Calculated results with some random noise added

According to approximate HSE06, the nearest-neighbour pair of an interstitial H atom and a vacant B site in cubic BAs (F-43m) has a defect-pair binding energy for v_B(-1) + H_i(-1) → v_B–H_i(-2) of 2.8 eV.

According to approximate HSE06, Zn substituting for In beside Ge at an In site in bixbyite In2O3 has a binding energy associated with Ge_In(+1) + Zn_In(-1) → Ge_In–Zn_In(0) of 0.26 eV.

According to approximate HSE06, the nearest-neighbour pair of Al on the Zn sublattice and a vacancy left by a missing Se atom in zinc-blende ZnSe has a binding energy (Fermi level at the valence band's top) of -1.35 eV.

At the approximate HSE06 level, a nearest-neighbor pair of a Hf_Al substitution and F on the O site in alpha-Al2O3 (R-3c) shows a binding energy associated with F_O(-1) + Hf_Al(-1) → F_O–Hf_Al(-2) of 2.38 eV.

At the approximate HSE06 level, the nearest-neighbour pair of In substituting for Ga and In occupying one Ga site in β-Ga2O3 shows a binding energy (positive if they attract) (In_Ga(0) + In_Ga(0) → In_Ga–In_Ga(0)) of 0.25 eV.

According to approximate HSE06, Sn on Ga's site next to Sn on Ga's site in wurtzite GaN (P63mc) has a pair binding energy for a Fermi level at the conduction band's bottom of -0.32 eV.

According to approximate HSE06, the Zn vacancy with H at an interstitial site as its nearest neighbour in ZnTe (F-43m) has a fixed-charge binding energy (q = 0) of 1.04 eV.

According to approximate HSE06, an interstitial Fe atom directly beside Sn on the Si sublattice in silicon has a binding energy for Sn_Si(0) + Fe_i(0) → Sn_Si–Fe_i(0) of 0.42 eV.

According to approximate HSE06, a Na_Sr substitution next to a V_O vacancy in tetragonal SrTiO3 (I4/mcm) (remark: sensitive to the host's soft mode; the perfect host can distort, which the reference lacks) has a charge-conserving binding energy for Na_Sr(-1) + v_O(+2) → Na_Sr–v_O(+1) of 0.14 eV.

According to approximate HSE06, a vacant N site beside B substituting for N in hexagonal BN (remark: B_N(+1) may not be converged) has a binding energy for E_F pinned at the valence band's top of 0.12 eV.

According to approximate HSE06, the Ge_Al-V_N complex in 2H-AlN (remark: a lower state of Ge_Al–v_N(-3) may be missing) has a complex binding energy, Ge_Al(-1) + v_N(-2) → Ge_Al–v_N(-3) of 2.92 eV.

At the approximate HSE06 level, Se on As's site next to Se on As's site in zinc-blende GaAs (F-43m) shows a binding energy, neutral complex from neutral partners of -0.32 eV.